Estimates for ideal, clean interfaces

[estimated r²SCAN+rVV10] Zr5Ge3 (10-10) (P6_3/mcm)/Hf3AlN (001) (Cmcm) interface: interface separation energy = 3.06 J/m²